Neural-network predictions for real and hypothetical materials

LaIrMo2 (R-3m), (0001) surface by ML-PBEsol -> work function Φ 2.35 eV